Please note that all values here are machine-learned estimates of the indicated method's results, not actual calculations or measurements. Some random noise has been added.

If ML-predicted r2SCAN+rVV10 is used for a layer of strontium(001) on a substrate of titanium carbide (001) with titanium at a coverage of 1.17 ML sandwiched between them (remark: this method has passed no lab check, and failed one on pairs that react), the resulting relaxed work of adhesion is about 1.1 J/m².
[ML-predicted DFT-r2SCAN] The work of separation (relaxed separated slabs minus the joined interface, per unit area, with the impurity on its preferred side) for the CuZn(110)/tantalum disilicide (11-21) stack with nitrogen at an areal density of 9.6 nm^-2 between the layers (remark: not checked against measurements) is 0.5 J/m².
If ML-predicted r2SCAN+rVV10 is used for CuAu(101) bonded to rock salt-structured tantalum nitride (110) with 8.6e14 fluorine atoms per square centimetre in between (remark: this method has passed no lab check, and failed one on pairs that react), the resulting impurity-modified work of separation is about 0.3 J/m².
This section concerns the ruthenium aluminide (110)/Y-terminated yttrium diboride (11-21) stack with a sheet density of 1.1e15 aluminum atoms per cm² between the layers (remark: this method has passed no lab check, and failed one on pairs that react), whose work of adhesion (energy per area to part the interface into relaxed surfaces, leaving the impurity where the energy is lower) in ML-predicted r2SCAN+rVV10 is 3.2 J/m².
Within ML-predicted DFT-r2SCAN, the work of separation (relaxed, with the impurity staying on whichever surface gives the lower energy) for the chromium(110)/disilicon dinitride oxide (010) stack with nitrogen at 3/4 monolayer coverage between the layers (remark: not checked against measurements) comes to 1.1 J/m².
Within ML-predicted DFT-r2SCAN, the work of separation for an overlayer of lithium(110) on B-terminated titanium diboride (0001) with sulfur at 1/4 monolayer coverage at the buried interface (remark: not checked against measurements) comes to 3.71 J/m².
With the ML-predicted r2SCAN+rVV10 functional, the relaxed work of separation (impurity left on the energetically preferred surface) for ruthenium(0001) on yttrium orthosilicate (-111) with 4.0e14 atoms/cm² of chlorine between them (remark: this method failed a lab check: a work of adhesion's change between two substrates) works out to 1.0 J/m².
Turning to platinum(001)/C54-structured titanium disilicide (001) with 1.7e14 atoms/cm² of chlorine between film and substrate (remark: this method has passed no lab check, and failed one on pairs that react), the ML-predicted r2SCAN+rVV10 relaxed separation energy per unit area amounts to 3.7 J/m².
According to ML-predicted r2SCAN+rVV10, the film-substrate work of separation (including relaxation, with the impurity remaining on the surface where it is more stable) for the osmium(0001)/niobium pentoxide (111) interface after the addition of 6.0 atoms of fluorine per square nanometre (remark: this method failed a lab check: a work of adhesion's change between two substrates) equals 1.5 J/m².
In ML-predicted r2SCAN+rVV10, the work of separation after relaxation associated with a layer of titanium nitride (001) on a substrate of magnesium titanate (10-14) with 10.7 atoms/nm² of hydrogen sandwiched between them (remark: this method failed a lab check: a work of adhesion's change between two substrates) is about 0.62 J/m².
Question: For the silver(001)/dititanium nitride (101) boundary decorated with 8.2 carbon atoms per square nanometre (remark: not checked against measurements), what is the interfacial work of separation in ML-predicted DFT-r2SCAN? Answer: 1.2 J/m².
If ML-predicted DFT-r2SCAN is used for tin(100) on titanium monosilicide (001) with carbon at a coverage of 0.25 ML between them (remark: not checked against measurements), the resulting relaxed work of separation (cost per unit area of detaching the film, with the impurity on the more favourable face) is 1.28 J/m².
If ML-predicted r2SCAN+rVV10 is used for the interface between rhodium(111) and lanthanum phosphate (010) containing chlorine at 5.8 atoms per nm² (remark: this method failed a lab check: a work of adhesion's change between two substrates), the resulting relaxed work of separation (impurity left on the energetically preferred surface) is about 0.5 J/m².
Property: relaxed work of separation (cost per unit area of detaching the film, with the impurity on the more favourable face); system: the ruthenium aluminide (110)/baddeleyite-structured zirconia(111) interface after the addition of 4.0e14 nitrogen atoms per square centimetre (remark: this method failed a lab check: a work of adhesion's change between two substrates); ML-predicted r2SCAN+rVV10 value: about 1.6 J/m².
We report the ML-predicted DFT-r2SCAN relaxed work of separation for gold(111) in contact with baddeleyite-structured hafnium oxide (-111) across an interface containing carbon at a dose of 4.6e14 cm^-2 (remark: not checked against measurements) as 0.0 J/m².
Our ML-predicted DFT-r2SCAN estimate of the relaxed interfacial work of separation for a layer of lithium(110) on a substrate of hafnium carbide (110) with oxygen at an areal density of 3.3 nm^-2 sandwiched between them (remark: not checked against measurements) is about 2.5 J/m².
If ML-predicted DFT-r2SCAN is used for a film of palladium(001) on molybdenum dioxide (-101) with 4.3e14 sulfur atoms per square centimetre at the interface (remark: not checked against measurements), the resulting relaxed work of separation (cost per unit area of detaching the film, with the impurity on the more favourable face) is 0.0 J/m².
